Estimates, from a fitted model

Each compound, then its ML-estimated resistivity [μΩ cm]
La-Ni-Fe compound LaNi$_{1.94}$Fe$_{0.06}$ is 69
Nb4AlN3 is 105
KEu(FeSb)$_{4}$ is 185
TbPd2In2 is 35.6
Si$_{4}$Co$_{2}$O is 41.2
Li$_{3}$EuHoCrSb$_{5}$ is 180
Ca3PPb is 333
B4Pd is 34.5